Output of a DFT surrogate for known or invented materials

| formula | theory | remark | n-type Schottky barrier [eV] |
|---|---|---|---|
| monolayer SnS on TaSe2 | ML-r2SCAN+rVV10 with HSE06 band edges | this method failed a lab check | 1.9 |